Estimates, from a fitted model

Columns: ML-estimated bandgap [electron volts]; ML-estimated volume per atom [Å³ per atom]; ML-estimated formation enthalpy [eV/atom]
lithium tantalum sulfide (LiTaS2): 1.37 15.42 -1.43
Si0.36Ge0.64: 1.01 21.6 -0.04
La3Dy4V3S18: 1.23 20.7 -1.84
TbRbGeO4: 5.12 16.26 -2.77
indium aluminum nitride (In0.02Al0.98N): 5.78 10.53 -1.60
scandium indium bismuth oxide (Sc2In2Bi2O9): 2.87 13.53 -2.31
LiBi9PbO15: 2.91 16.19 -1.30
strontium calcium oxide (Sr0.8Ca0.2O): 5.56 16.33 -3.11
Ho(BrO3)3: 5.06 15.07 -0.66
TeMnVO5: 2.16 13.55 -1.92
Nb0.99Sb0.01OBr2: 1.39 23.2 -1.75
cerium zinc manganese oxide (Ce2ZnMnO6): 1.78 11.92 -2.97
CsSn0.6Ge0.4Br3: 1.93 37.6 -1.33
N0.8Si0.2: 5.58 13.72 0.03
CoInCr4S8: 0.86 17.88 -0.83
SnH5CI1.7Br1.3N2: 1.85 19.42 -0.33
ruthenium chromium oxide (Ru1.5Cr0.5O3): 0.90 10.28 -1.39
GeH9C3Cl: 6.42 11.52 -0.19
In0.93Ga0.1As0.9P0.07: 0.56 27.2 -0.30
BiOBr0.12I0.88: 1.71 24.1 -1.00
lanthanum potassium rubidium sulfide (LaK0.34Rb0.06S2): 2.55 25.9 -2.19
Li2ZnSiS4: 3.96 19.34 -1.22
hexagonal Ce3SiClO7 (No. 173): 2.97 14.75 -3.51
CrFe0.6Co0.4Bi2O6: 1.94 12.44 -1.63
lanthanum iron oxide (La10Fe8O27): 2.21 12.34 -2.93
Ga5P3O12: 4.89 12.87 -2.28
DyMg3AgSe5: 2.20 23.9 -1.42
Ge0.522Sn0.406Mn0.0144Mg0.0576Te: 0.55 29.6 -0.29
Ta3Br8: 0.72 26.7 -1.03
Cu2NiSnSe3.92S0.08: 1.03 22.1 -0.33
AlI3O9: 4.26 14.22 -0.88
AlSeF: 3.72 18.91 -2.19